{"compound": "Ba₃GaSe₄Cl", "space_group": "Pnma, no. 62", "method": "ML-r2SCAN+rVV10 and r2SCAN", "strongest infrared line [cm-1]": 223}
{"compound": "Ge₂RuH₄", "space_group": "C2/c, no. 15", "method": "ML-DFT (r2SCAN)", "strongest infrared line [cm-1]": 1506}
{"compound": "La₂SbN", "space_group": "Pnma, no. 62", "method": "ML-DFT (r2SCAN)", "strongest infrared line [cm-1]": 341}
{"compound": "Sb3O7F", "space_group": "Cm", "method": "ML-DFT (r2SCAN)", "strongest infrared line [cm-1]": 620}
{"compound": "Sr2TiSi2O8", "space_group": "P4bm", "method": "ML-DFT (r2SCAN)", "strongest infrared line [cm-1]": 889}
{"compound": "CaPbO3", "space_group": "Pnma", "method": "ML-DFT (r2SCAN)", "strongest infrared line [cm-1]": 354}
{"compound": "Na₂Li₁₅ZrNb₃O₁₈", "space_group": "P1̄, no. 2", "method": "ML-DFT (r2SCAN)", "strongest infrared line [cm-1]": 407}
{"compound": "CsSr₂AuO₂", "space_group": "R3m, no. 160", "method": "ML-DFT (r2SCAN)", "strongest infrared line [cm-1]": 297}
{"compound": "La₂Al₈O₁₅", "space_group": "P2/c, no. 13", "method": "ML-DFT (r2SCAN)", "strongest infrared line [cm-1]": 653}
{"compound": "AlTaW₂O₈", "space_group": "P2/c, no. 13", "method": "ML-r2SCAN+U and HSE06", "strongest infrared line [cm-1]": 496}
{"compound": "ZnMnPt₂O₆", "space_group": "I4/m, no. 87", "method": "ML-r2SCAN+U and HSE06", "strongest infrared line [cm-1]": 577}
{"compound": "Rb₂MnTe₂", "space_group": "Ibam, no. 72", "method": "ML-r2SCAN+rVV10 and HSE06", "strongest infrared line [cm-1]": 164}
{"compound": "BaBTaO₅", "space_group": "C2/c, no. 15", "method": "ML-DFT (r2SCAN)", "strongest infrared line [cm-1]": 692}
{"compound": "EuLa₂O₄I", "space_group": "P4/mmm, no. 123", "method": "ML-r2SCAN and HSE06", "strongest infrared line [cm-1]": 262}
{"compound": "HfNb(AsO4)3", "space_group": "R3c", "method": "ML-DFT (r2SCAN)", "strongest infrared line [cm-1]": 778}
{"compound": "C7H10F6O4", "space_group": "C2/c", "method": "ML-r2SCAN+rVV10 and r2SCAN", "strongest infrared line [cm-1]": 1993}
{"compound": "Ti₃GeO₈", "space_group": "I4̄2m, no. 121", "method": "ML-DFT (r2SCAN)", "strongest infrared line [cm-1]": 448}
{"compound": "SiAsBr", "space_group": "C2/m", "method": "ML-r2SCAN+rVV10 and r2SCAN", "strongest infrared line [cm-1]": 372}
{"compound": "Sr₂Cl₂MgO₂Se₂", "space_group": "I4/mmm, no. 139", "method": "ML-DFT (r2SCAN)", "strongest infrared line [cm-1]": 414}
{"compound": "CdV₂O₄", "space_group": "P2₁/m, no. 11", "method": "ML-r2SCAN+U and HSE06", "strongest infrared line [cm-1]": 428}
{"compound": "CoInV₃Se₈", "space_group": "R3m, no. 160", "method": "ML-r2SCAN and PBEsol+U", "strongest infrared line [cm-1]": 242}
{"compound": "KSbO3", "space_group": "P-31c", "method": "ML-r2SCAN+rVV10 and r2SCAN", "strongest infrared line [cm-1]": 479}
{"compound": "MnIn₂SnO₆", "space_group": "R3, no. 146", "method": "ML-r2SCAN+U and HSE06", "strongest infrared line [cm-1]": 416}
{"compound": "La3ZrGa5O14", "space_group": "P321", "method": "ML-DFT (r2SCAN)", "strongest infrared line [cm-1]": 487}